Rough figures, taken from calculations and perturbed at random.

As for an Y2Au/InP(110) Schottky junction (remark: this method failed its lab check), the Schottky barrier to the valence band with approximate r2SCAN with HSE06 band edges comes out at about 0.86 eV.
The approximate r2SCAN+rVV10 with HSE06 band edges result for the Schottky barrier to the valence band of ML GaSe supported on Mo(100) (remark: the sheet didn't stay whole; this method failed a lab check: a barrier's change between two contacts, against spectra) is about 1.71 eV.
When an Er/BeTe(110) Schottky junction (remark: this method failed a lab check: a barrier's change between two contacts on one III–V crystal; this method failed a lab check: a barrier's change between two nitrides or other such compounds on Si or Ge; 4f levels left out) is treated with approximate r2SCAN with HSE06 band edges, the Schottky barrier to the valence band is 1.7 eV.
Entry for ErH2 on β-Ga2O3(001) (remark: this method failed its lab check; 4f levels left out): approximate r2SCAN with HSE06 band edges Schottky barrier to the valence band = 4.8 eV.
We report the approximate r2SCAN with HSE06 band edges Schottky barrier to the valence band for Yb3Si5 on InAs(110) (remark: this method failed a lab check: a barrier's change between two contacts on one III–V crystal; this method failed a lab check: a barrier's change between two nitrides or other such compounds on Si or Ge) as about 0.7 eV.
For reference, the approximate r2SCAN with HSE06 band edges Schottky barrier to the valence band for a TiNi3/Ge(110) Schottky junction (remark: this method failed its lab check) is 1.02 eV.
For a system consisting of Fe(110) on Y3TaO7(110) (remark: this method failed a lab check: a barrier's change between two metals on one substrate), the approximate r2SCAN+rVV10 with HSE06 band edges Schottky barrier to the valence band is about 4.7 eV.
[approximate r2SCAN+rVV10 with HSE06 band edges] The Schottky barrier to the valence band for NbAs(001) on BaMg2Bi2(0001) (remark: this method failed a lab check: a barrier's change between two metals on one substrate) is 0.6 eV.
